Formula	Symmetry	Method	Interband part of Im ε(ω) at a photon energy of 1.5 eV
Ba2In3Ge4Pt3	Cm	ML-r²SCAN	23.3